# Surrogate-model predictions (not simulated directly)

MgAl4ZnIr5F2 (space group Pmm2)
functional: ML-r2SCAN meta-GGA
Drude plasma frequency: 4.0 eV

PdPt3Tl (space group Cmcm)
functional: ML-r2SCAN meta-GGA
Drude plasma frequency: 3.9 eV

CaY4Se5 (space group R-3m)
functional: ML-r2SCAN meta-GGA
Drude plasma frequency: 4.0 eV

Ca3Cu4Ag2P15 (space group P4/nmm)
functional: ML-r2SCAN meta-GGA
Drude plasma frequency: 2.3 eV